Compound; Symmetry; System; Method; Energy of formation [eV]
Al2Sr3O6; P21, no. 4; neutral O vacancy defect, O-rich; ML-r2SCANh; 6.33
SnCu2SbTe4; P-1, no. 2; neutral Te vacancy defect, Te-rich; ML-DFT-r2SCAN; 1.20
ZrV2SiSn2O12; I4/mmm, no. 139; neutral O vacancy defect, O-rich; ML-DFT-r2SCAN; 3.93
AuAg3S2; Pm, no. 6; neutral Ag vacancy defect, Ag-rich; ML-r2SCAN+rVV10; 0.52
Rb3SiBi7PSe13; Pm; neutral Se vacancy, Se-rich; ML-r2SCAN+rVV10; 0.92
Zn2NiCoMg2; Cmcm, no. 63; neutral Mg vacancy defect, Mg-rich; ML-DFT-r2SCAN; 1.90
CaLuSmZn; P4mm; neutral Lu vacancy, Lu-rich; ML-DFT-r2SCAN; 1.61
Zr2Tb2C3; C2/m, no. 12; neutral C vacancy defect, C-rich; ML-DFT-r2SCAN; 1.76
Be2TeSe; P-4m2, no. 115; neutral Te vacancy defect, Te-rich; ML-r2SCAN+rVV10; 4.51
SrO2; I4/mmm, no. 139; neutral O vacancy defect, O-rich; ML-DFT-r2SCAN; 0.57
BiSb7O19; Pc, no. 7; neutral Bi vacancy defect, Bi-rich; ML-DFT-r2SCAN; 8.17
Ta2B2N; P-6m2, no. 187; neutral N vacancy defect, N-rich; ML-DFT-r2SCAN; 2.10
Ag4Zn; I4/m, no. 87; neutral Zn vacancy defect, Zn-rich; ML-DFT-r2SCAN; 0.83
C15H17N5S2; P-1, no. 2; neutral N vacancy defect, N-rich; ML-r2SCAN+rVV10; 0.95
PaCuBa2O6; Fm-3m, no. 225; neutral O vacancy defect, O-rich; ML-DFT-r2SCAN; 1.94
AlZr6N4; P63/mmc; neutral N vacancy, N-rich; ML-DFT-r2SCAN; 3.71
RbEuIrH6; F-43m; neutral Ir vacancy, Ir-rich; ML-DFT-r2SCAN; 2.25
Ti2Nd2O7 pyrochlore; -; neutral O vacancy defect, O-rich; ML-DFT-PBEsol; 5.51
TlCo2O4; P2/m; neutral Tl vacancy, Tl-rich; ML-r2SCAN+U; 1.78
NaAsP2O8; C2/m, no. 12; neutral O vacancy defect, O-rich; ML-DFT-r2SCAN; 2.73
MnAg2S3; C2/m, no. 12; neutral Ag vacancy defect, Ag-rich; ML-DFT-r2SCAN; 0.64
AlCo2Te4; Amm2, no. 38; neutral Te vacancy defect, Te-rich; ML-r2SCAN+U; 1.99
Al4Co5V; P4/mmm, no. 123; neutral vanadium vacancy defect, V-rich; ML-DFT-r2SCAN; 2.04
CrTlTe2; Fd-3m, no. 227; neutral Te vacancy defect, Te-rich; ML-DFT-r2SCAN; 2.00